A fitted model's guesses for possibly hypothetical materials (not calculations)

## trigonal GaNaSiO4 (space group P31c)
ML-r2SCAN results
theoretical density: 3.3 g cm⁻³